1. EuAgSn (space group P-62m), (10-10) surface: ML-r2SCAN meta-GGA specific surface energy 0.96 J/m²
2. amorphous Ca0.7Al0.3O1.15/GaN interface: ML-r²SCAN with hybrid band edges (remark: a learned potential made the glass; this method failed a lab check) electron tunneling barrier 1.54 eV
3. amorphous SiO2/HfO2 with an oxide layer of 75% Cs and 25% La: ML-r2SCAN meta-GGA (remark: a learned potential made the glass; this method failed a lab check; the HfO2 is largely crystalline) change in threshold voltage -1.866 V
4. Cu10In7 (space group #12): ML-r2SCAN meta-GGA K_0 102 GPa
5. AgBe2OS4 (space group I4mm): ML-r²SCAN+rVV10 Drude plasma energy ħΩ_p 3.11 eV
6. Ag2Fe5Ga9Ir12Ta4 (space group #139): ML-r2SCAN meta-GGA predicted VBM–CBM gap 0.00 eV
7. Al–Ga–Sb–Te glass (26 at.% Al, 21 at.% Ga, 37 at.% Sb and 16 at.% Te): ML-r2SCAN meta-GGA (remark: a learned potential made the glass) static relative permittivity 19.5
8. Ge–Te–Se glass (40 at.% Ge, 53 at.% Te and 7 at.% Se): ML-r²SCAN with HSE06's shift (remark: a learned potential made the glass; this method failed a lab check) predicted Tauc band gap 0.44 eV